Estimated by a model fitted to DFT

Q: What does ML-r²SCAN give for diffusion of the Fe_Au-V_Au complex in Au (No. 225) (fcc)?
A: The migration barrier is 0.69 eV.

Q: What does estimated HSE give for Sr migration by the vacancy mechanism in BAs (F-43m) (zinc-blende, on B's site, paired with a vacancy of B, charge -4)?
A: The migration barrier is 4.06 eV.

Task: estimate the ML-r²SCAN result for diffusion of the Cl_As-V_As complex in AlAs (No. 216) (zinc-blende, singly positive).
Answer: migration barrier 2.97 eV

Q: What does ML-r²SCAN give for Nb migration by the interstitial mechanism in CaF2 (Fm-3m) (fluorite-type, charge +5)?
A: The migration barrier is 3.16 eV.